Formula; Symmetry; Case; Functional; Remark; Result
MgGe2O5; Cmcm, orthorhombic; magnesium on the germanium site, under the most favorable growth conditions for the defect; ML-r2SCAN with HSE06 band edges; further charges may be stable; midgap formation energy 1.80 eV
Ag2GeSe2S; Cmc21, orthorhombic; interstitial hydrogen; an ML model of the study of a defect (r2SCAN+rVV10, against HSE06's band edges); further charges may be stable; defect formation energy for a midgap Fermi level, minimized over the allowed atomic chemical potentials 1.15 eV
Cu3AgI4; I-42m, tetragonal; interstitial hydrogen; an ML model of the study of a defect (r2SCAN, against HSE06's band edges); further charges may be stable; defect formation energy for a midgap Fermi level, minimized over the allowed atomic chemical potentials 1.48 eV
NbSr2N3; C2/c, monoclinic; carbon substitutional on nitrogen, under the most favorable growth conditions for the defect; ML-r2SCAN with HSE06 band edges; further charges may be stable; midgap formation energy 1.19 eV
Mg3V3ZnCu3S10; P-43m; Al on Mg's site, in the growth that favours it most; ML-r2SCAN with HSE06 band edges; further charges may be stable; midgap formation energy 0.38 eV
AlNb3(AsO4)6; R3; Al vacancy, in the growth that favours it most; ML-r2SCAN with HSE06 band edges; further charges may be stable; midgap formation energy 4.66 eV
Sr3P14; P21/c, monoclinic; carbon substitutional on phosphorus, under the most favorable growth conditions for the defect; ML-r2SCAN with HSE06 band edges; further charges may be stable; midgap formation energy 2.08 eV
Bi2O5Se; Aem2, orthorhombic; zirconium substitutional on bismuth, under the most favorable growth conditions for the defect; ML-r2SCAN+rVV10 with HSE06 band edges; further charges may be stable; midgap formation energy 0.83 eV
zinc-blende AlSb; -; silicon substitutional on aluminum, under the most favorable growth conditions for the defect; ML-r2SCAN+rVV10 with HSE06 band edges; further charges may be stable; midgap formation energy 0.87 eV
AgRbSO4; P31c, trigonal; nitrogen substitutional on oxygen, under the most favorable growth conditions for the defect; ML-r2SCAN with HSE06 band edges; further charges may be stable; midgap formation energy 3.75 eV
Hg3Sn4Zn3HfO16; P-1, triclinic; nitrogen substitutional on oxygen, under the most favorable growth conditions for the defect; ML-r2SCAN with HSE06 band edges; further charges may be stable; midgap formation energy 4.43 eV
DyKS2; R-3m, rhombohedral; cobalt substitutional on dysprosium, under the most favorable growth conditions for the defect; ML-r2SCAN+rVV10 with HSE06 band edges; further charges may be stable; midgap formation energy 1.40 eV